Properties predicted by machine learning for possibly hypothetical materials:

PtAu8 (#12) / ML-r2SCAN+rVV10 / cohesive energy: 3.97 eV/atom
Y6ZrTi4Sb5Te11 (#123) / ML-r2SCAN+rVV10 / cohesive energy: 4.62 eV/atom
GaSnO(BO3) (#62) / ML-r2SCAN meta-GGA / cohesive energy: 5.44 eV/atom
IrCuAl (#63) / ML-r2SCAN meta-GGA / cohesive energy: 5.42 eV/atom
BaIn2Se4 (#2) / ML-r2SCAN+rVV10 / cohesive energy: 3.83 eV/atom
PtIr3 (#7) / ML-r2SCAN meta-GGA / cohesive energy: 6.73 eV/atom
SnPb2Se4 (P21) / ML-r2SCAN+rVV10 / cohesive energy: 3.41 eV/atom
NaAgBr8 (#1) / ML-r2SCAN+rVV10 / cohesive energy: 2.03 eV/atom